BaSrCaWO6 (#16) was studied in ML-DFT-r2SCAN, where its predicted band gap equals 3.47 eV.